{"formula": "Cu5As4", "sg": "I4/m", "case": "(110) surface", "xc": "an ML model of the study of adsorption in HSE06 (starting from r2SCAN's structures)", "Ead of S using HSE06 [eV]": -0.08}
{"formula": "ZnLa3 (010) surface", "sg": "Cmcm, no. 63", "xc": "ML-DFT (r2SCAN)", "surface energy [J m⁻²]": 0.72}